Machine-learning estimates, not calculations

| Compound | Symmetry | System | Theory | Remark | Result |
|---|---|---|---|---|---|
| beta-gallium(III) oxide | C2/m, no. 12 | Mo substitutional on Ga complexed with an interstitial N atom | ML-DFT-HSE06 | shallow levels aren't counted | (0/-) defect level above the top of the valence band 3.79 eV |
| monoclinic IGZO | P2/m, no. 10 | Lu substitutional on Ga complexed with an interstitial Li atom, ordered alloy phase | surrogate DFT-HSE06 | - | E_bind for (Lu_Ga-Li_i) (q = +1) from Lu_Ga (q = 0) + Li_i (q = +1) (positive = bound) 0.1 eV |
| silicon-I | - | Cr on a lattice site complexed with an interstitial H atom | surrogate DFT-HSE06 | - | E_bind for n-type limit, E_F = E_c (positive = bound) 0.86 eV |
| 4H-SiC | P63mc | In on C's site next to Sc on Si's site | ML-DFT-HSE06 | - | E_bind for n-type limit, E_F = E_c (positive = bound) -0.5 eV |
| hexagonal zinc(II) oxide | P6_3mc, no. 186 | In interstitial migration, wurtzite, q = +1 | ML-predicted DFT-r2SCAN | - | migration barrier 0.92 eV |
| cubic gallium(III) arsenide | F-43m, no. 216 | S interstitial migration, zinc-blende, q = -2 | ML-estimated DFT-r2SCAN | - | migration barrier 1.1 eV |
| BN | P63/mmc | Cl migration by the vacancy mechanism, hexagonal, on N's site, paired with a vacancy of N, charge -1 | ML-estimated DFT-HSE06 | - | migration barrier 5.91 eV |
| tetragonal STO | - | C substitutional on Sr complexed with a Te substitutional on O | estimated DFT-HSE06 | - | E_bind for neutral defects (positive = bound) 1.4 eV |
| tetragonal germania | P4_2/mnm, no. 136 | In–vacancy pair moving on the Ge sublattice, rutile, q = -5 | ML-predicted DFT-HSE06 | - | migration barrier 2.55 eV |
| ferroelectric orthorhombic hafnia | - | Cu substitutional on Hf complexed with a Lu substitutional on Hf | estimated DFT-HSE06 | - | E_bind for (Cu_Hf-Lu_Hf) (q = -4) from Cu_Hf (q = -3) + Lu_Hf (q = -1) (positive = bound) -0.28 eV |
| cubic zinc sulphide | F-43m, no. 216 | Al interstitial migration, zinc-blende, q = +3 | surrogate DFT-HSE06 | - | migration barrier 1.64 eV |
| alpha-quartz silicon dioxide | P3_221, no. 154 | Al substitutional on Si complexed with a Zn substitutional on Si | estimated DFT-HSE06 | - | E_bind for (Al_Si-Zn_Si) (q = +1) from Al_Si (q = 0) + Zn_Si (q = +1) (positive = bound) 1.14 eV |
| monoclinic zirconium dioxide | P2_1/c, no. 14 | Al interstitial migration, monoclinic, q = +1 | surrogate DFT-r2SCAN | - | migration barrier 2.45 eV |
| beta-silicon nitride | P6_3/m, no. 176 | C substitutional on Si complexed with a Ca substitutional on Si | ML-DFT-HSE06 | shallow levels aren't counted | (2-/4-) defect level above the top of the valence band 5.1 eV |
| cubic yttrium aluminum garnet | Ia-3d, no. 230 | vanadium interstitial migration, garnet, q = +5 | estimated DFT-r2SCAN | - | migration barrier 1.49 eV |
| cubic diamond (carbon) | - | Mg on a lattice site complexed with Zn on a lattice site | estimated DFT-HSE06 | - | E_bind for (Mg_C-Zn_C) (q = -1) from Mg_C (q = 0) + Zn_C (q = -1) (positive = bound) 5.71 eV |
| hafnon (hafnium orthosilicate) | - | Si monovacancy complexed with an interstitial Na atom | surrogate DFT-HSE06 | shallow levels aren't counted | (+/0) defect level above the top of the valence band 1.62 eV |
| cubic indium(III) oxide | - | Cu substitutional on In complexed with an In monovacancy | estimated DFT-HSE06 | - | E_bind for (Cu_In-V_In) (q = +1) from Cu_In (q = 0) + V_In (q = +1) (positive = bound) 1.38 eV |
| orthorhombic disilicon dinitride oxide | Cmc2_1, no. 36 | P interstitial migration, orthorhombic, q = +5 | ML-DFT-r2SCAN | - | migration barrier 2.29 eV |
| α-aluminum oxide | R-3c, no. 167 | I substitutional on O complexed with a Zr substitutional on Al | estimated DFT-HSE06 | - | E_bind for (I_O-Zr_Al) (q = -2) from I_O (q = -1) + Zr_Al (q = -1) (positive = bound) 1.38 eV |
| wurtzite AlN | P63mc | Mn on Al's site next to a vacancy of N | estimated DFT-HSE06 | shallow levels aren't counted | (-/2-) defect level above the top of the valence band 5.11 eV |
| NiSi | Pnma | C migration by the vacancy mechanism, orthorhombic, on Ni's site, paired with a vacancy of Ni | ML-DFT-r2SCAN | - | migration barrier 2.11 eV |
| wurtzite beryllia | P6_3mc, no. 186 | Ag substitutional on Be complexed with an interstitial vanadium atom | surrogate DFT-HSE06 | - | E_bind for (Ag_Be-vanadium_i) (q = -2) from Ag_Be (q = -1) + vanadium_i (q = -1) (positive = bound) 0.81 eV |
| bixbyite scandia | - | Y substitutional on Sc complexed with an interstitial C atom | ML-DFT-HSE06 | - | E_bind for (Y_Sc-C_i) (q = -1) from Y_Sc (q = 0) + C_i (q = -1) (positive = bound) 0.32 eV |
| cubic yttria | Ia-3, no. 206 | Cu interstitial migration, bixbyite, q = +2 | ML-DFT-HSE06 | - | migration barrier 0.93 eV |
| alpha-gallium(III) nitride | - | N interstitial complexed with an interstitial vanadium atom | ML-estimated DFT-HSE06 | - | E_bind for (N_i-vanadium_i) (q = +2) from N_i (q = 0) + vanadium_i (q = +2) (positive = bound) 2.23 eV |
| cubic zinc(II) selenide | F-43m, no. 216 | Nb–vacancy pair moving on the Zn sublattice, zinc-blende, q = -1 | ML-predicted DFT-HSE06 | - | migration barrier 1.72 eV |
| diamond-cubic germanium | Fd-3m, no. 227 | Zn on a lattice site complexed with Zn on a lattice site | surrogate DFT-HSE06 | shallow levels aren't counted | (3-/4-) defect level below the bottom of the conduction band 0.05 eV |
| anatase titania | I4_1/amd, no. 141 | Al substitutional on Ti complexed with an I substitutional on O | estimated DFT-HSE06 | - | E_bind for (Al_Ti-I_O) (q = +4) from Al_Ti (q = -1) + I_O (q = +5) (positive = bound) 1.41 eV |
| HfZrO4 | Pc | Al on Hf's site next to Be on Zr's site, an ordered alloy | ML-estimated DFT-HSE06 | - | E_bind for (Al_Hf-Be_Zr) (q = -3) from Al_Hf (q = -1) + Be_Zr (q = -2) (positive = bound) 0.04 eV |
| cubic cadmium telluride | F-43m, no. 216 | Ar interstitial migration, zinc-blende, q = 0 | ML-estimated DFT-HSE06 | - | migration barrier 0.79 eV |
| BAs | F-43m | Mn migration by the interstitial mechanism, zinc-blende, charge +1 | surrogate DFT-HSE06 | - | migration barrier 1.87 eV |